A fitted model's guesses for materials that may not exist (not calculations):

Within ML-r2SCAN+rVV10, Pt(001) on a Ta-terminated ε-TaN-type TaN(0001) substrate (remark: this method failed a lab check) is found to have an interface separation energy of 6.50 J m⁻².
Within ML-r2SCAN+rVV10, W(110) on Mo-ended SrMoO3(001) (cubic perovskite structure) (remark: this method failed a lab check) is found to have an interface separation energy of 3.29 J m⁻².
Within ML-r2SCAN+rVV10, Fe(110) on a TaB(111) substrate (remark: this method failed a lab check) is found to have an interface separation energy of 4.79 J m⁻².
Within ML-r2SCAN+rVV10, Os(0001) on S-ended Ti2SC(0001) (211 MAX structure) (remark: this method failed a lab check) is found to have an interface separation energy of 2.41 J m⁻².
Within ML-r2SCAN+rVV10, NiAl(110) on B-ended W2B(001) (CuAl2 structure) (remark: this method failed a lab check) is found to have an interface separation energy of 3.57 J m⁻².
Within ML-r2SCAN+rVV10, Mo(110) on a Ti-terminated Ti₂GaC(0001) substrate (remark: this method failed a lab check) is found to have an interface separation energy of 5.18 J m⁻².
Within ML-r2SCAN+rVV10, Os(0001) on a Ta-terminated tungsten carbide-type TaN(101̄2) substrate (remark: this method failed a lab check) is found to have an interface separation energy of 5.02 J m⁻².
Within ML-r2SCAN+rVV10, K(110) on a Mo₂N(100) substrate (remark: this method failed a lab check) is found to have an interface separation energy of 0.89 J m⁻².
K(110) on an OsB₂(110) substrate was studied in ML-r2SCAN+rVV10 (remark: this method failed a lab check), where its interface separation energy equals 1.51 J m⁻².
Ti(0001) on TiO2(101) (rutile structure) was studied in ML-r2SCAN+rVV10 (remark: this method failed a lab check), where its interface separation energy equals 3.68 J m⁻².
Pd(111) on a NiSi(210) substrate was studied in ML-r2SCAN+rVV10 (remark: this method failed a lab check), where its interface separation energy equals 3.96 J m⁻².
Within ML-r2SCAN+rVV10, Pb(001) on a Mo₂N(100) substrate (remark: this method failed a lab check) is found to have an interface separation energy of 1.68 J m⁻².
CuZn(110) on a La-terminated La₂SiO₅(010) substrate was studied in ML-r2SCAN+rVV10 (remark: this method failed a lab check), where its interface separation energy equals 0.82 J m⁻².
Li(110) on a Mo₂C(101) substrate was studied in ML-r2SCAN+rVV10 (remark: this method failed a lab check), where its interface separation energy equals 2.43 J m⁻².
Within ML-r2SCAN+rVV10, Co(0001) on a NiSi(111) substrate (remark: this method failed a lab check) is found to have an interface separation energy of 3.75 J m⁻².
Pt₃Sn(111) on a HfGeO₄(001) substrate was studied in ML-r2SCAN+rVV10 (remark: this method failed a lab check), where its interface separation energy equals 0.78 J m⁻².
Within ML-r2SCAN+rVV10, RuAl(110) on CaMoO4(001) (scheelite structure) (remark: this method failed a lab check) is found to have an interface separation energy of 0.97 J m⁻².
Within ML-r2SCAN+rVV10, In(101) on a HfN(001) substrate (remark: this method failed a lab check) is found to have an interface separation energy of 1.69 J m⁻².
Within ML-r2SCAN+rVV10, V(110) on a 4H-type SiC(112̄0) substrate (remark: this method failed a lab check) is found to have an interface separation energy of 4.39 J m⁻².
Within ML-r2SCAN+rVV10, Na(110) on an α-cristobalite-type SiO₂(101) substrate (remark: this method failed a lab check) is found to have an interface separation energy of 0.20 J m⁻².
TiN(001) on a polar orthorhombic hafnia-type ZrO₂(210) substrate was studied in ML-r2SCAN+rVV10 (remark: this method failed a lab check), where its interface separation energy equals 1.21 J m⁻².
Mg(0001) on IrSi(011) (MnP structure) was studied in ML-r2SCAN+rVV10 (remark: this method failed a lab check), where its interface separation energy equals 2.40 J m⁻².
Pd(111) on C-ended W2C(110) (ζ-Fe2N structure) was studied in ML-r2SCAN+rVV10 (remark: this method failed a lab check), where its interface separation energy equals 3.54 J m⁻².
Ga(010) on a Ti₂N(110) substrate was studied in ML-r2SCAN+rVV10 (remark: this method failed a lab check), where its interface separation energy equals 2.88 J m⁻².
Within ML-r2SCAN+rVV10, Ru(0001) on a Pb-terminated PbTiO₃(100) substrate (remark: this method failed a lab check) is found to have an interface separation energy of 1.15 J m⁻².
AgMg(110) on a Ca-terminated CaSnO₃(010) substrate was studied in ML-r2SCAN+rVV10 (remark: this method failed a lab check), where its interface separation energy equals 0.95 J m⁻².
W(110) on a β-gallia-type Ga₂O₃(010) substrate was studied in ML-r2SCAN+rVV10 (remark: this method failed a lab check), where its interface separation energy equals 3.05 J m⁻².
Within ML-r2SCAN+rVV10, V(110) on a PdSi(011) substrate (remark: this method failed a lab check) is found to have an interface separation energy of 3.97 J m⁻².
Within ML-r2SCAN+rVV10, Ta(110) on a N-terminated Ta₂N(112̄1) substrate (remark: this method failed a lab check) is found to have an interface separation energy of 4.32 J m⁻².
Within ML-r2SCAN+rVV10, Sn(100) on a LiCl(001) substrate (remark: this method failed a lab check) is found to have an interface separation energy of 0.25 J m⁻².
Within ML-r2SCAN+rVV10, Bi(0001) on a corundum-type In₂O₃(0001) substrate (remark: this method failed a lab check) is found to have an interface separation energy of 0.66 J m⁻².
Within ML-r2SCAN+rVV10, NiAl(110) on a PdCoO₂(011̄1) substrate (remark: this method failed a lab check) is found to have an interface separation energy of 2.60 J m⁻².